Estimates for ideal, clean interfaces

Calculations on cubic CdS(100) deposited on tetragonal SnF<sub>4</sub>(001) with ML-predicted r2SCAN+rVV10 yield a work of separation of 0.34 J/m². With ML-predicted r2SCAN+rVV10, we obtain for monoclinic HfZrO<sub>4</sub>(001) [ferroelectric hafnia (100)] deposited on cubic BN(100) a work of separation of 5.08 J/m². With ML-predicted r2SCAN+rVV10, we obtain for hexagonal LaGa<sub>2</sub>(10-12) deposited on anti-ThCr2Si2-type Gd<sub>2</sub>BiO<sub>2</sub>(001) a work of separation of 2.18 J/m². Calculations on Fm-3m Au(111) on Fm-3m YSe(100) with ML-predicted r2SCAN+rVV10 yield a work of separation of 2.01 J/m².